formula  theory  density [g/cm³]
amorphous bismuth-germanium-selenium (16 at.% Bi, 17 at.% Ge and 67 at.% Se)  an ML model of a learned potential  4.5
amorphous gallium-arsenic-tellurium (14 at.% Ga, 55 at.% As and 31 at.% Te)  an ML model of a learned potential  5.1
amorphous Si12As11Te53S24  an ML model of a learned potential  4.4
amorphous S91Y9 oxynitride with 12% N  an ML model of a learned potential  3.1